Neural-network predictions:

ML-r²SCAN+rVV10 with HSE06 band edges run on Y3Ge4(001) (Cmcm) contact to Li2AgSb(110) (F-43m) (remark: this method failed a lab check) finished: electron barrier = 0.89 eV